Estimates for ideal, clean interfaces

ML-predicted r²SCAN+rVV10 run on film of Pt (111) on Cs₂TeCl₆ (110) (remark: this method failed a lab check: work of separation) finished: work of interfacial separation = 0.55 J m⁻²
ML-predicted r²SCAN+rVV10 run on Cu (001) in contact with YB-terminated YB₂ (11−21) (remark: this method has passed no lab check, and failed one on pairs that react) finished: work of separation (WoS) = 2.82 J m⁻²
ML-predicted r²SCAN+rVV10 run on film of CuAl₂ (110) on Nb₅Se₄ (110) finished: work of interfacial separation = 1.31 J m⁻²
ML-predicted r²SCAN+rVV10 run on P63/mmc InGaO3(0001) on R-3m GeSb2Te4(0001) finished: work of interfacial separation = 0.33 J m⁻²
ML-predicted r²SCAN+rVV10 run on R-3m Ca2PI(0001) on I4/mcm BaTe2(100) finished: work of interfacial separation = 0.47 J m⁻²
ML-predicted r²SCAN+rVV10 run on film of MgAu (100) on δ-NbN (100) finished: work of interfacial separation = 2.32 J m⁻²
ML-predicted r²SCAN+rVV10 run on film of β-W (100) on KBr (110) (remark: this method failed a lab check: work of separation) finished: work of interfacial separation = 0.63 J m⁻²
ML-predicted r²SCAN+rVV10 run on I4/mmm In(101) on I4/mcm Ta2Si(211) finished: work of interfacial separation = 2.43 J m⁻²
ML-predicted r²SCAN+rVV10 run on Ag (001) in contact with α-silicon nitride-structured Si₃N₄ (10−10) (remark: this method failed its lab check) finished: work of separation (WoS) = 1.27 J m⁻²
ML-predicted r²SCAN+rVV10 run on film of V₂AlC (0001) on AgLaOS (001) (remark: this method failed a lab check: work of separation) finished: work of interfacial separation = 2.12 J m⁻²
ML-predicted r²SCAN+rVV10 run on film of TeO₂ (101) on BeSiN₂ (010) finished: work of interfacial separation = 2.14 J m⁻²
ML-predicted r²SCAN+rVV10 run on Cmcm LaRh(010) on Fm-3m Cu(110) finished: work of interfacial separation = 2.29 J m⁻²
ML-predicted r²SCAN+rVV10 run on Fddd TiSi2(010) on P4/nmm Ta2Se(001) finished: work of interfacial separation = 0.59 J m⁻²
ML-predicted r²SCAN+rVV10 run on film of TiGa₃ (101) on Nb₅N₆ (10-12) finished: work of interfacial separation = 2.87 J m⁻²
ML-predicted r²SCAN+rVV10 run on film of LaH₂ (111) on CaS (100) (remark: this method failed a lab check: work of separation) finished: work of interfacial separation = 0.61 J m⁻²
ML-predicted r²SCAN+rVV10 run on film of VFeSb (100) on ZnIn₂Se₄ (100) finished: work of interfacial separation = 1.7 J m⁻²
ML-predicted r²SCAN+rVV10 run on film of ScSb (100) on NbPd₃ (001) finished: work of interfacial separation = 2.49 J m⁻²
ML-predicted r²SCAN+rVV10 run on film of UO₃ (110) on MgGeAs₂ (001) finished: work of interfacial separation = 1.44 J m⁻²
ML-predicted r²SCAN+rVV10 run on film of LuMg (110) on CoPt (100) finished: work of interfacial separation = 4.63 J m⁻²
ML-predicted r²SCAN+rVV10 run on film of Ni₃Sn₄ (001) on LaInO₃ (110) (remark: this method failed a lab check: work of separation) finished: work of interfacial separation = 1.06 J m⁻²
ML-predicted r²SCAN+rVV10 run on film of HfSi (110) on TlErS₂ (0001) (remark: this method failed a lab check: work of separation) finished: work of interfacial separation = 0.76 J m⁻²
ML-predicted r²SCAN+rVV10 run on film of YGe₃ (010) on CaCN₂ (11-20) (remark: this method failed a lab check: work of separation) finished: work of interfacial separation = 0.92 J m⁻²
ML-predicted r²SCAN+rVV10 run on Fm-3m DyH2(111) on Fd-3m C(110) (remark: this method failed a lab check: work of separation) finished: work of interfacial separation = 3.34 J m⁻²
ML-predicted r²SCAN+rVV10 run on Cmcm Sr3Sn2O7(100) on I-4 Cu2ZnSnSe4(100) finished: work of interfacial separation = 0.41 J m⁻²